Estimated by a model fitted to DFT

Formula  Theory  Remark  Work of separation [J/m^2]
In(101)/HfGeO4(001) (scheelite structure) interface  ML-predicted r²SCAN+rVV10  this method failed a lab check: a work of adhesion's change between two substrates  0.46
Rh(001)/Nb2C(0001) (anti-CdI2 structure) interface  ML-predicted r²SCAN+rVV10  this method has passed no lab check, and failed one on pairs that react  6.42
orthorhombic ZrGe2(010)/hexagonal V2AlC(10-10)  ML-predicted r²SCAN+rVV10  -  2.06
P4/mmm NbIr(101) on Fd-3m Bi2Ru2O7(111)  ML-predicted r²SCAN+rVV10  -  3.24